ML estimates (not calculations):

ML-HSE06 predicts that Cs4Zn2AuSb (space group Amm2) has an estimated band gap of 1.15 eV.

ML-HSE06 with spin–orbit coupling gives the CdS–ZnTe heterointerface grown on InP(110) (remark: this method failed a lab check) an electron barrier from the first layer into the second of 1.39 eV.

ML-r2SCAN+rVV10 gives a film of Au(111) on LaScO3(100) (remark: this method failed a lab check) a work of separation of 0.91 J/m².

ML-r2SCAN gives a Mo13Ga3(100) slab (space group Amm2) a surface energy of 2.50 J/m2.

an ML model of a learned potential gives a-Si23.1Al10.2Ti1.8O65 a density of 2.33 g/cm³.

ML-r2SCAN+U predicts that a Ba2YFeO6(100) slab (space group Fm-3m) has a surface energy of 1.07 J/m2.

ML-r2SCAN and HSE06 gives RbK2Sm(PO4)2 (space group P-3m1) a static dielectric constant of 9.4.

ML-r2SCAN gives a CAu2(110) slab (space group Immm) a work function of 5.06 eV.

ML-r2SCAN predicts that a Ba3ZrO5(401) slab (space group C2/m) has a surface energy of 0.69 J/m2.

ML-HSE06 with spin–orbit coupling gives the AlN–GaSb heterointerface grown on Al0.8125Ga0.1875N(0001) (remark: this method failed a lab check) an electron barrier from the first layer into the second of -1.08 eV.

ML-r2SCAN with HSE06 band edges predicts that ZrCr2 on Ge(001) (remark: this method failed a lab check) has an electron barrier of 0.45 eV.

ML-r2SCAN predicts that MgTiN2 (space group I41/a) has a shear modulus of 65 GPa.

ML-r2SCAN gives KPaO2Se (space group P4mm) a mean electron effective mass of 16.7 m_e.

ML-r2SCAN with HSE06's shift predicts that a-Si26.4Hf11.9O32.1N29.6 (remark: a learned potential made the glass; this method failed a lab check) has an estimated Tauc gap of 4.12 eV.

ML-HSE06 gives Li2SnSi3O9 (space group P6_3/m) an estimated band gap of 6.13 eV.

ML-RPBE predicts that a TiMg5Se(101) slab (space group P4/mmm) has an adsorption energy of H by RPBE of -0.47 eV.

ML-r2SCAN predicts that LaPd5Ga7 (space group Imm2) has an estimated band gap of 0.00 eV.

ML-r2SCAN predicts that the (100) face of silicon (Si) (space group Pm-3n) (from the bulk band edges) has an ionization energy of 5.47 eV.

ML-r2SCAN gives VIr2 (space group Pnma) a phonon-limited resistivity at 300 K of 37.8 μΩ cm.

an ML model of a dielectric-dependent hybrid with spin–orbit coupling predicts that the BiLu0.75In0.25O3–LaAlO3 heterointerface grown on Ba0.5Sr0.5HfO3(001) (remark: this method failed a lab check) has an electron barrier from the first layer into the second of 0.60 eV.

ML-r2SCAN and r2SCAN+rVV10 gives GeAs2O7 (space group R-3c) an electronic permittivity of 3.08.

ML-HSE06 gives S-site Te in KDyS2 (space group R-3m) (remark: further charges may be stable; 4f levels left out) a transition level above valence band (+1/0) of 0.28 eV.

ML-r2SCAN+U+rVV10 gives TiF5 (space group Pbcm) (remark: without LO-TO splitting) a highest zone-center phonon frequency of 825 cm-1.

ML-r2SCAN+rVV10 predicts that the graphite–ML BiOCl interface has a unrelaxed work of separation of 0.25 J/m².